ML-r²SCAN gives Ni3Sr (space group I4/mmm) a Re(ε) at 633 nm of -4.